Estimates, from a fitted model

Columns: ML-estimated Debye temperature [K]; ML-estimated compression modulus [GPa]; ML-estimated Young's modulus [GPa]; ML-estimated atomic volume [Å³ per atom]
I41/acd Hf4Ru4Sm: 267 160 170 18.53
YbSbRh: 219 110 110 20.4
Ta0.47Hf0.53: 152 130 92 20.2
GdTi2In4B3: 340 110 156 16.71
Rb2NiGe2: 172 22 28.4 30.6
BeGaCuSe3: 301 79 93 20.0
As0.08Ge0.92Se2: 179 19 29.3 27.7
BaGeK2S4: 225 27 33.4 27.4